Learned estimates of DFT results for materials that may not exist:

## a-N (3.035 g/cm3)
ML-r2SCAN+rVV10 results
remark: a learned potential made the glass
formation energy relative to the pure elements: 0.01 eV per atom